Surrogate-model predictions

crystal; method; work of separation W_sep [J/m²]
I-4 Ti3Ge(110) on Pm-3m TmAu(100); ML-estimated r2SCAN+rVV10; 2.99